Machine-learning estimates, not calculations

compound; method; remark; work of separation (WoS) [J/m2]
Pb(110)/Pd₅B₂(201) interface; ML-predicted r2SCAN+rVV10; -; 2.25
ZrTe₃(001)/ScF₃(110) interface; ML-predicted r2SCAN+rVV10; this method failed a lab check: work of separation; 0.26